Machine-learning estimates, not calculations

TaAs(001) (I4₁md)/CdS(110) (F-43m) by surrogate r2SCAN+rVV10 (remark: this method failed a lab check: work of separation) => work of interfacial separation 1.93 J/m^2
MoTe₂(001) (P2₁/m)/ThSiO₄(110) (I4₁/amd) by surrogate r2SCAN+rVV10 (remark: this method failed a lab check: work of separation) => work of interfacial separation 0.31 J/m^2
F-43m InSb(100) on P42/mnm TiO2(100) by surrogate r2SCAN+rVV10 => work of interfacial separation 0.51 J/m^2
GaP(110) (F-43m)/CuAlS₂(110) (I-42d) by surrogate r2SCAN+rVV10 => work of interfacial separation 1.65 J/m^2
Al(110) (Fm-3m)/BaTiF₆(10-10) (R-3m) by surrogate r2SCAN+rVV10 (remark: this method failed a lab check: work of separation) => work of interfacial separation 0.48 J/m^2
W₂C(101) (Pbcn)/Ho(0001) (P6₃/mmc) by surrogate r2SCAN+rVV10 => work of interfacial separation 4.14 J/m^2
LiPd(10-10) (P-6m2)/Hf₃Si₂(100) (P4/mbm) by surrogate r2SCAN+rVV10 => work of interfacial separation 3.82 J/m^2
TbTe(100) (Fm-3m)/Mg₂Ge(110) (Fm-3m) by surrogate r2SCAN+rVV10 (remark: this method failed a lab check: work of separation) => work of interfacial separation 0.94 J/m^2
Ti₆Ge₅(110) (Ibam)/Cr₃C(010) (Pnma) by surrogate r2SCAN+rVV10 => work of interfacial separation 4.93 J/m^2
Nb₃Te(100) (Pm-3n)/CaWO₄(001) (I4₁/a) by surrogate r2SCAN+rVV10 (remark: this method failed a lab check: work of separation) => work of interfacial separation 1.71 J/m^2
TiAl₃(101) (I4/mmm)/WC(11-20) (P-6m2) by surrogate r2SCAN+rVV10 => work of interfacial separation 4.17 J/m^2
Ce(111) on TaB(101) (CrB structure) by surrogate r2SCAN+rVV10 (remark: this method has passed no lab check, and failed one on pairs that react) => work of separation (WoS) 3.54 J/m^2
Ti₃B₄(001) (Immm)/Ta₂Ni(110) (I4/mcm) by surrogate r2SCAN+rVV10 => work of interfacial separation 3.98 J/m^2
ZrGeO₄(001) (I4₁/a)/CuCrO₂(11-20) (R-3m) by surrogate r2SCAN+rVV10 => work of interfacial separation 1.06 J/m^2
Cu₃Sn(001) (Pmmn)/SiTe₂(0001) (P-3m1) by surrogate r2SCAN+rVV10 => work of interfacial separation 0.68 J/m^2
Os(0001)/CaZrO₃(001) by surrogate r2SCAN+rVV10 (remark: this method failed a lab check: a work of adhesion's change between two substrates) => work of separation (WoS) 1.66 J/m^2
R-3c Al2O3(0001) on F-43m CuBr(111)A by surrogate r2SCAN+rVV10 => work of interfacial separation 0.72 J/m^2
YPt₃(100) (Pm-3m)/Ru₂B₃(10-11) (P6₃/mmc) by surrogate r2SCAN+rVV10 => work of interfacial separation 4.36 J/m^2
TiAl(101) (P4/mmm)/Pd₂B(101) (Pnnm) by surrogate r2SCAN+rVV10 => work of interfacial separation 4.09 J/m^2
Fm-3m ThSe(100) on Pnma SrCaGe(001) by surrogate r2SCAN+rVV10 (remark: this method failed a lab check: work of separation) => work of interfacial separation 0.7 J/m^2
Ni₂B(110) (I4/mcm)/Rb₂PtS₂(011) (Immm) by surrogate r2SCAN+rVV10 (remark: this method failed a lab check: work of separation) => work of interfacial separation 1.28 J/m^2
CsF(100) (Fm-3m)/SiC(100) (F-43m) by surrogate r2SCAN+rVV10 => work of interfacial separation 1.34 J/m^2
HfIr₃(111) (Pm-3m)/BaAg₅(11-21) (P6/mmm) by surrogate r2SCAN+rVV10 => work of interfacial separation 2.57 J/m^2
Fd-3m LiGa(110) on Fm-3m GdSb(100) by surrogate r2SCAN+rVV10 => work of interfacial separation 1.28 J/m^2
CuAu(101) (P4/mmm)/BaZrN₂(001) (P4/nmm) by surrogate r2SCAN+rVV10 (remark: this method failed a lab check: work of separation) => work of interfacial separation 1.07 J/m^2
HfRu(110) (Pm-3m)/Zr₃AlN(021) (Cmcm) by surrogate r2SCAN+rVV10 => work of interfacial separation 3.87 J/m^2
Ti(0001) (P6₃/mmc)/KNdTe₂(10-11) (R-3m) by surrogate r2SCAN+rVV10 (remark: this method failed a lab check: work of separation) => work of interfacial separation 1.18 J/m^2
Ag(100) (Fm-3m)/GaN(100) (F-43m) by surrogate r2SCAN+rVV10 (remark: this method failed a lab check: work of separation) => work of interfacial separation 2.18 J/m^2
WN(10-12) (P-6m2)/Ni₂Si(101) (Pnma) by surrogate r2SCAN+rVV10 => work of interfacial separation 4.49 J/m^2
YCu₅(0001) (P6/mmm)/CdSe(0001)B (P6₃mc) by surrogate r2SCAN+rVV10 (remark: this method failed a lab check: work of separation) => work of interfacial separation 2 J/m^2
I41/amd Sn(101) on Cmcm InVO4(010) by surrogate r2SCAN+rVV10 (remark: this method failed a lab check: work of separation) => work of interfacial separation 1.06 J/m^2
Pnma NiGe(001) on P4/nmm WO3(001) by surrogate r2SCAN+rVV10 (remark: this method failed a lab check: work of separation) => work of interfacial separation 0.72 J/m^2